Estimated by a model fitted to DFT

P21/c Pd7Se2(10-1) on Fd-3m LaNi2(110); ML-estimated r2SCAN+rVV10; W_sep: 3.3 J/m²
trigonal Sm₂O₂S(011̄1) with a trigonal SrMg₂Bi₂(101̄1) overlayer; ML-estimated r2SCAN+rVV10; W_sep: 0.6 J/m²
Os(0001)/PbF₂(111); ML-estimated r2SCAN+rVV10 (remark: this method failed a lab check: a work of adhesion's change between two substrates); W_sep: 1 J/m²
rhombohedral Ba₂BiSbO₆(011̄2) with a cubic Ag₃PO₄(100) overlayer; ML-estimated r2SCAN+rVV10; W_sep: 1.3 J/m²
hexagonal Cd(101̄1) with a cubic La(110) overlayer; ML-estimated r2SCAN+rVV10; W_sep: 2.1 J/m²
Pm-3m SrHg(110) on Pnnm RuSb2(010); ML-estimated r2SCAN+rVV10 (remark: this method failed a lab check: work of separation); W_sep: 1.5 J/m²
R-3m MoB2(10-11) on P6/mmm TiB2(10-11); ML-estimated r2SCAN+rVV10; W_sep: 4.6 J/m²
tetragonal CuAl₂(110) with a hexagonal Sr(101̄1) overlayer; ML-estimated r2SCAN+rVV10; W_sep: 1.8 J/m²
I4/mmm Ba2SnO4(001) on P21/c As2Se3(010); ML-estimated r2SCAN+rVV10; W_sep: 0.4 J/m²
cubic SrTiO₃(110) with a rhombohedral MgAl₂Se₄(0001) overlayer; ML-estimated r2SCAN+rVV10; W_sep: 0.2 J/m²
trigonal CaMg₂N₂(0001) with a cubic Mo(110) overlayer; ML-estimated r2SCAN+rVV10 (remark: this method failed a lab check: work of separation); W_sep: 1.9 J/m²
tetragonal TlInSe₂(211) with a hexagonal VB₂(101̄2) overlayer; ML-estimated r2SCAN+rVV10 (remark: this method failed a lab check: work of separation); W_sep: 1.9 J/m²
cubic HfPdSn(100) with a hexagonal NbSi₂(101̄0) overlayer; ML-estimated r2SCAN+rVV10 (remark: this method failed a lab check: work of separation); W_sep: 3.1 J/m²
CuZn(110)/InTaO₄(1̄11); ML-estimated r2SCAN+rVV10 (remark: this method failed a lab check: a work of adhesion's change between two substrates); W_sep: 1.1 J/m²
cubic GaN(110) with a cubic ScPt(110) overlayer; ML-estimated r2SCAN+rVV10 (remark: this method failed a lab check: work of separation); W_sep: 3.6 J/m²
monoclinic Ni₃Sn₄(201̄) with an orthorhombic V₆Si₅(010) overlayer; ML-estimated r2SCAN+rVV10; W_sep: 2.9 J/m²